Approximate values from a learned model:

With ML-r2SCAN+rVV10, we obtain for triclinic Mg2Be2ZnTe5 in No. 2 (absolute temperature 300 K) a heat-carrier mean free path (median) of 130 nm. Calculations on cubic Hf4Ir7Si6 in No. 229 with ML-r2SCAN meta-GGA yield a cohesive energy of 7.1 eV/atom. With ML-r2SCAN meta-GGA, we obtain for tetragonal Nb2VSi2 in No. 127 an interband ε_2 at 5 eV of 11. With ML-r2SCAN meta-GGA, we obtain for hexagonal Ra2InBi2Te in No. 194 a total magnetic moment per atom of 0.00 μB per atom. With ML-r2SCAN with spin–orbit coupling, we obtain for monoclinic Na3Ta3Cl4O3F8 in No. 5 a conduction-band spin splitting of 6 meV. With ML-r2SCAN meta-GGA, we obtain for orthorhombic SrAu3Bi in No. 63 a ħω_p (intraband, unscreened) of 3.9 eV. With ML-r2SCAN meta-GGA, we obtain for rhombohedral Mg8MnV2Co4Ag6Pt3 in No. 166 a highest magnetic moment on any atom of 4 μB. Calculations on BaP2O6 in Pnma with ML-r2SCAN+U yield a predicted smallest valence-to-conduction band separation at the same k-point of 6.4 eV.